Machine-learning estimates for real and hypothetical materials (not simulated directly)

When TlIO4 (I41/a) is calculated with ML-r²SCAN, the high-frequency edge of the phonon DOS is 828 cm^-1. When O5PtSn3 (C2/c) is calculated with ML-r²SCAN, the high-frequency edge of the phonon DOS is 677 cm^-1. When AgCaLaSe3 (P21/m) is calculated with ML-r2SCAN+rVV10, the high-frequency edge of the phonon DOS is 227 cm^-1. We ran ML-r²SCAN on As2Cu3GeO10 (P21/m) and found that its high-frequency edge of the phonon DOS is 949 cm^-1. We ran ML-r²SCAN on GaMnNi2 (I4/mmm) and found that its high-frequency edge of the phonon DOS is 280 cm^-1. We ran ML-r²SCAN on Cr5O8Tl (C2/m) and found that its high-frequency edge of the phonon DOS is 712 cm^-1. When Pt5Sr (P6/mmm) is calculated with ML-r²SCAN, the high-frequency edge of the phonon DOS is 220 cm^-1. We ran ML-r²SCAN on Ba2LaNbO6 (R-3) and found that its high-frequency edge of the phonon DOS is 761 cm^-1. We ran ML-r²SCAN on Na2PdS2 (Immm) and found that its high-frequency edge of the phonon DOS is 348 cm^-1. When CuLaSe2 (C2/m) is calculated with ML-r²SCAN, the high-frequency edge of the phonon DOS is 220 cm^-1. We ran ML-r2SCAN+U on CrF6Mn (R-3) and found that its high-frequency edge of the phonon DOS is 674 cm^-1. When CoNi8 (I4/mmm) is calculated with ML-r²SCAN, the high-frequency edge of the phonon DOS is 304 cm^-1.